According to ML-r²SCAN, BTa2 (I4/mcm) has a ħω_p,min of 3.9 eV.